Calculated results with some random noise added

Compound, Space group, System, Method, Remark, Result
HfO2, Pca21, Sr on the Hf sublattice and the Sr-on-Hf substitution side by side, approximate HSE06, the host may rearrange around Sr_Hf–Sr_Hf(+2); the host may rearrange around Sr_Hf(+1), binding energy of the +2 complex 0.17 eV
4H-SiC, P63mc, complex of one P atom in place of a host Si atom and O substituting for C at nearest-neighbour separation, approximate HSE06, -, binding energy evaluated at mid-gap 0.18 eV
baddeleyite (ZrO2), -, Nb_Zr-Si_Zr pair, approximate HSE06, some electrons of Nb_Zr–Si_Zr(-2) may be the host's own, reaction energy gain for Nb_Zr(-1) + Si_Zr(-1) → Nb_Zr–Si_Zr(-2) 0.62 eV
bulk 2H-MoS2, -, Cl on S's site next to Cl on S's site, approximate HSE06, -, binding energy at E_F = mid-gap -0.18 eV
alpha-Al2O3, R-3c, Cl_O-Cl_O pair, approximate HSE06, -, neutral-state association energy 2.46 eV
wurtzite GaN, P63mc, one S atom in place of a host N atom paired with a single Fe atom replacing Ga at nearest-neighbour distance, approximate HSE06, -, "complex binding energy, Fe_Ga(-1) + S_N(+1) → Fe_Ga–S_N(0) 1.12 eV"
InGaZnO4, P2/m, "Zn-on-Ga substitution in the first coordination shell of one Ga atom in place of a host Zn atom, an ordered alloy", approximate HSE06, -, "complex binding energy, Ga_Zn(+1) + Zn_Ga(0) → Ga_Zn–Zn_Ga(+1) 0.03 eV"
quartz-type GeO2, -, vacancy left by a missing O atom with F substituting for O as its nearest neighbour, approximate HSE06, -, binding energy (attraction positive) for F_O(-1) + v_O(0) → F_O–v_O(-1) 0.62 eV
anatase TiO2, -, nearest-neighbor pair of a N_O substitution and Mg substituting for Ti, approximate HSE06, Mg_Ti–N_O(+5) has rearranged away from the named sites; Mg_Ti–N_O(+5) may not be converged; the host may rearrange around N_O(+7); N_O(+7) may not be converged, binding energy (positive if they attract) (Mg_Ti(-2) + N_O(+7) → Mg_Ti–N_O(+5)) 2.54 eV
silicon, -, "Zn substituting for Si paired with an extra, interstitial H atom", approximate HSE06, -, neutral complex dissociation energy 1.99 eV
bulk 2H-WS2, -, Cl_S-H_i complex, approximate HSE06, -, E_B (neutral) 1.06 eV
HfSiO4, I41/amd, complex of N replacing an O atom and a vacancy on the O site, approximate HSE06, -, defect-pair binding energy for N_O(-1) + v_O(0) → N_O–v_O(-1) 0.4 eV
wurtzite ZnO, -, complex of F replacing an O atom and Sn on the Zn site, approximate HSE06, -, binding energy in the neutral charge state 0.5 eV
diamond, -, Sn substituting for C and N occupying one C site side by side, approximate HSE06, -, binding energy associated with N_C(+1) + Sn_C(0) → N_C–Sn_C(+1) 2.04 eV
wurtzite AlN, -, Ga-on-Al substitution next to substitutional Sc on the Al site, approximate HSE06, -, E_B (neutral) 0.13 eV
β-Ga2O3, C2/m, nearest-neighbor pair of interstitial Li and Fe replacing a Ga atom, approximate HSE06, -, "energy lowering upon pairing, Fe_Ga(-1) + Li_i(+1) → Fe_Ga–Li_i(0) 0.94 eV"
HfZrO4, Pc, "complex of Ga in place of one Hf atom and a vacant O site, an ordered alloy", approximate HSE06, -, fixed-charge binding energy for Ga_Hf(0) + v_O(+2) → Ga_Hf–v_O(+2) 0.35 eV
h-BN, P63/mmc, nearest-neighbour pair of substitutional B on the N site and the Mg_B substitutional defect, approximate HSE06, B_N(+1) may not be converged, binding energy (positive if they attract) (B_N(+1) + Mg_B(+1) → B_N–Mg_B(+2)) 6.19 eV
β-Si3N4, -, C_N-H_i complex, approximate HSE06, -, binding energy (positive if they attract) (Fermi level at the conduction band's bottom) -0.47 eV